Estimates, from a fitted model

For each compound: ML-estimated band gap energy [eV]; ML-estimated Debye temperature [K]; ML-estimated bulk modulus K [GPa]; ML-estimated heat of formation [eV/atom]; ML-estimated static dielectric constant ε_s
InP2Rb3: 1.25 170 20.1 -0.50 10.3
CaGa2GeO6: 4.96 488 118 -2.4 11.1
BaHo4O12SiSr3: 5.57 406 125 -3.6 17.2
Rb1.8S0.95V0.05: 2.08 159 18.3 -1.2 6.3
ZrTi0.96Te0.04O4: 3.50 575 170 -3.5 50.1
AgPS2: 2.52 203 30.7 -0.26 11.0
EuYb0.05Y0.95Hf4N7: 1.65 440 188 -1.9 36.6
NaGeIn0.1Bi0.9S4 [P21/c]: 1.92 219 27.3 -0.64 20.9
Ba3YPO3: 1.75 275 59 -2.7 21.4
BiBrO7Pb6: 2.45 164 31.7 -1.2 26.5
CoTa1.75Nb0.25O5.85N0.1: 2.89 464 201 -2.6 33.5
Sn0.17Pb0.83S [Fm-3m, cubic]: 0.43 200 52 -0.50 222
Cl2KO3TmZn2: 5.19 259 38.7 -2.4 8.2
DyN2OTa: 2.00 435 211 -2.2 79
BaGeIn2Se6: 2.11 191 34.1 -0.9 13.9
MgNb2O14PtS2: 2.58 389 60 -2.0 9.8